Surrogate-model predictions

* P63/mmc Dy(10-10) on Im-3m Li(110): estimated r2SCAN+rVV10 work of interfacial separation 1.35 J m-2
* Pd(111)/thortveitite-type Y<sub>2</sub>Si<sub>2</sub>O<sub>7</sub>(111) interface: estimated r2SCAN+rVV10 (remark: this method failed a lab check: a work of adhesion's change between two substrates) work of separation (WoS) 0.94 J m-2
* Mo(111)/NbC(100) stack: estimated r2SCAN+rVV10 work of interfacial separation 3.14 J m-2
* I41/amd WB(001) on P43212 Y2Ge2O7(001): estimated r2SCAN+rVV10 (remark: this method failed a lab check: work of separation) work of interfacial separation 1.29 J m-2
* Pd(001)/wurtzite-type GaN(11−20) interface: estimated r2SCAN+rVV10 (remark: this method failed its lab check) work of separation (WoS) 2.3 J m-2
* cubic CsPbBr<sub>3</sub>(110)/MoSe<sub>2</sub>(0001) stack: estimated r2SCAN+rVV10 work of interfacial separation 0.21 J m-2
* ScB<sub>2</sub>(10-11)/SnF<sub>4</sub>(001) stack: estimated r2SCAN+rVV10 (remark: this method failed a lab check: work of separation) work of interfacial separation 1.96 J m-2
* FeGa<sub>3</sub>(001)/CaTe(100) stack: estimated r2SCAN+rVV10 work of interfacial separation 0.64 J m-2
* TbMg(111)/YbPd(111) stack: estimated r2SCAN+rVV10 work of interfacial separation 2.37 J m-2
* Y<sub>2</sub>BiO<sub>2</sub>(101)/ZrTe<sub>2</sub>(0001) stack: estimated r2SCAN+rVV10 work of interfacial separation 0.75 J m-2
* Pm-3n W(100) on Fm-3m ThO2(111): estimated r2SCAN+rVV10 (remark: this method failed a lab check: work of separation) work of interfacial separation 2.03 J m-2
* P213 PtAl(100) on P63/mmc Zr2InN(0001): estimated r2SCAN+rVV10 work of interfacial separation 3.85 J m-2
* Ti(0001)/Ca<sub>3</sub>VN<sub>3</sub>(100) stack: estimated r2SCAN+rVV10 (remark: this method failed a lab check: work of separation) work of interfacial separation 1.89 J m-2
* Pnma Sb2Se3(101) on Cmc21 BaMgF4(010): estimated r2SCAN+rVV10 work of interfacial separation 0.2 J m-2
* tetragonal MoO<sub>2</sub>(100)/Sn(110) stack: estimated r2SCAN+rVV10 work of interfacial separation 0.62 J m-2
* Ti<sub>2</sub>AlN(0001)/BaNbO<sub>3</sub>(110) stack: estimated r2SCAN+rVV10 work of interfacial separation 2.74 J m-2